Output of a DFT surrogate for known or invented materials (not simulated directly)

Formula	Space group	Theory	Shear modulus μ [GPa]
Li3Y4Cu6O4I13	Pmma	ML-DFT-r2SCAN	11.3
NbC2Pt	P4/mmm	ML-DFT-r2SCAN	156